Estimated by a model fitted to DFT

{"compound": "monoclinic ZrO2", "space_group": "P21/c", "system": "Ga-on-Zr substitution with the Mo_Zr substitutional defect as its nearest neighbour", "method": "surrogate HSE06", "remark": "shallow levels aren't counted", "transition level for +3/+2 relative to the VBM [eV]": 0.17}
{"compound": "β-Si3N4", "space_group": "P63/m", "system": "Ge on Si's site next to interstitial Si", "method": "estimated HSE06", "remark": "shallow levels aren't counted", "0/-1 level relative to the VBM [eV]": 4.53}
{"compound": "HfZrO4", "space_group": "Pc", "system": "Si_Hf substitutional defect with Cd substituting for Zr as its nearest neighbour, an ordered alloy", "method": "estimated HSE06", "remark": "shallow levels aren't counted", "transition level above valence band (+1/0) [eV]": 0.88}
{"compound": "bulk hexagonal BN", "system": "complex of the Al_B substitutional defect and a single In atom replacing B at nearest-neighbour separation", "method": "estimated HSE06", "remark": "shallow levels aren't counted", "-1/-2 ionization level above the VBM [eV]": 4.91}
{"compound": "polar orthorhombic HfO2", "space_group": "Pca21", "system": "complex of the Cr_i defect and a single K atom replacing Hf at nearest-neighbour separation", "method": "ML-HSE06", "remark": "shallow levels aren't counted", "ε(-1/-2) referenced to the valence band edge [eV]": 3.69}
{"compound": "rock-salt MgO", "system": "substitutional N on the O sublattice next to P at a Mg site", "method": "ML-estimated HSE06", "remark": "shallow levels aren't counted", "+3/+2 level relative to the VBM [eV]": 0.03}
{"compound": "β-Ga2O3", "system": "one N atom in place of a host O atom paired with Si on the O sublattice at nearest-neighbour distance", "method": "ML-estimated HSE06", "remark": "shallow levels aren't counted", "+3/+1 level relative to the VBM [eV]": 2.49}
{"compound": "bixbyite In2O3", "space_group": "Ia-3", "system": "N substituting for O paired with the Cd-on-In substitution at nearest-neighbour distance", "method": "estimated HSE06", "remark": "shallow levels aren't counted", "+1/-1 charge-state transition energy above the VBM [eV]": 2.18}
{"compound": "orthorhombic Si2N2O", "system": "complex of F in place of one O atom and substitutional Fe on the Si sublattice", "method": "ML-estimated HSE06", "remark": "shallow levels aren't counted", "thermodynamic charge transition level (+1/0) from the valence band [eV]": 0.21}
{"compound": "wurtzite GaN", "space_group": "P63mc", "system": "C on Ga's site next to interstitial F", "method": "estimated HSE06", "remark": "shallow levels aren't counted", "ε(+2/+1) referenced to the valence band edge [eV]": 0.46}
{"compound": "alpha-Al2O3", "system": "C_Al-Fe_Al complex", "method": "estimated HSE06", "remark": "shallow levels aren't counted", "0/-1 thermodynamic level (from VBM) [eV]": 4.96}
{"compound": "hexagonal La2O3", "system": "Lu on La's site next to Sn on La's site", "method": "ML-predicted HSE06", "remark": "shallow levels aren't counted", "-1/-3 level, VBM-referenced [eV]": 4.83}
{"compound": "2H-WSe2", "system": "Be_W-K_i complex", "method": "ML-estimated HSE06", "remark": "shallow levels aren't counted", "transition level above valence band (-2/-3) [eV]": 1.06}
{"compound": "zinc-blende GaAs", "system": "substitutional O on the As site adjacent to substitutional Hf on the Ga site", "method": "ML-HSE06", "remark": "shallow levels aren't counted", "ε(+2/0) − E_V [eV]": 0.43}
{"compound": "silicon", "system": "C occupying one Si site and P occupying one Si site on neighbouring sites", "method": "ML-HSE06", "remark": "shallow levels aren't counted", "ε(0/-1) − E_V [eV]": 0.89}
{"compound": "ZB InP", "system": "O-on-P substitution paired with Lu occupying one In site at nearest-neighbour distance", "method": "ML-estimated HSE06", "remark": "shallow levels aren't counted", "transition level above valence band (+1/0) [eV]": 1.09}
{"compound": "ZrSiO4", "space_group": "I41/amd", "system": "Cu interstitial adjacent to the Lu-on-Zr substitution", "method": "ML-predicted HSE06", "remark": "shallow levels aren't counted", "location of ε(0/-2) above the valence band edge [eV]": 5.76}
{"compound": "wurtzite AlN", "system": "first-neighbour pair formed by a single Fe atom replacing Al and Lu at a site normally held by Al", "method": "ML-HSE06", "remark": "shallow levels aren't counted", "ε(+1/0) referenced to the valence band edge [eV]": 0.52}
{"compound": "4H-SiC", "space_group": "P63mc", "system": "nearest-neighbor pair of a S_Si substitution and a phosphorus atom occupying a carbon site", "method": "ML-HSE06", "remark": "shallow levels aren't counted", "thermodynamic +2/+1 level above the valence band [eV]": 1.28}
{"compound": "fluorite CaF2", "system": "As on Ca's site next to Br on F's site", "method": "ML-predicted HSE06", "remark": "shallow levels aren't counted", "ε(+5/+3) − E_V [eV]": 0.57}
{"compound": "C", "space_group": "Fd-3m", "system": "interstitial Cu in the first coordination shell of B substituting for C", "method": "ML-estimated HSE06", "remark": "shallow levels aren't counted", "0/-1 level relative to the VBM [eV]": 4.76}
{"compound": "cubic Y2O3", "space_group": "Ia-3", "system": "N-on-O substitution and the P_Y substitutional defect on neighbouring sites", "method": "ML-estimated HSE06", "remark": "shallow levels aren't counted", "ε(+3/+1) − E_V [eV]": 1.59}
{"compound": "2H-WS2", "space_group": "P63/mmc", "system": "B at a site normally held by W with Nb on the W sublattice as its nearest neighbour", "method": "ML-predicted HSE06", "remark": "shallow levels aren't counted", "0/-1 thermodynamic level (from VBM) [eV]": 0.12}
{"compound": "hafnon (HfSiO4)", "system": "nearest-neighbor pair of niobium substituting for silicon and gallium at a silicon site", "method": "ML-HSE06", "remark": "shallow levels aren't counted", "position of the +2/+1 level above the VBM [eV]": 0.05}
{"compound": "alpha-quartz SiO2", "space_group": "P3221", "system": "nearest-neighbour pair of Li at a site normally held by Si and interstitial Cr", "method": "surrogate HSE06", "remark": "shallow levels aren't counted", "position of the 0/-1 level above the VBM [eV]": 3.25}
{"compound": "SiGe, ordered as zinc blende (the real alloy is random)", "system": "first-neighbour pair formed by Al on the Si sublattice and substitutional Ag on the Ge site", "method": "ML-HSE06", "remark": "shallow levels aren't counted", "transition level above valence band (-1/-2) [eV]": 0.81}
{"compound": "InGaZnO4", "space_group": "P2/m", "system": "Al_In-As_Zn pair, an ordered alloy", "method": "ML-HSE06", "remark": "shallow levels aren't counted", "+2/+1 thermodynamic level (from VBM) [eV]": 1.8}
{"compound": "wurtzite BeO", "system": "Be monovacancy with an extra C atom between lattice sites as its nearest neighbour", "method": "ML-predicted HSE06", "remark": "shallow levels aren't counted", "transition level for +1/0 relative to the VBM [eV]": 2.36}
{"compound": "cuprite Cu2O", "system": "Sr-on-Cu substitution and interstitial C side by side", "method": "estimated HSE06", "remark": "shallow levels aren't counted", "0/-1 level, VBM-referenced [eV]": 1.22}
{"compound": "rhombohedral LaAlO3", "space_group": "R-3c", "system": "Fe on La's site next to Se on O's site", "method": "ML-predicted HSE06", "remark": "shallow levels aren't counted", "transition level for +4/+2 relative to the VBM [eV]": 0.75}
{"compound": "zinc-blende ZnSe", "system": "Ga replacing a Zn atom next to In replacing a Zn atom", "method": "surrogate HSE06", "remark": "shallow levels aren't counted", "position of the +2/0 level above the VBM [eV]": 2.07}
{"compound": "wurtzite ZnO", "space_group": "P63mc", "system": "Be interstitial paired with substitutional Mn on the Zn site at nearest-neighbour distance", "method": "ML-HSE06", "remark": "shallow levels aren't counted", "ε(+2/+1) above the valence band maximum [eV]": 2.35}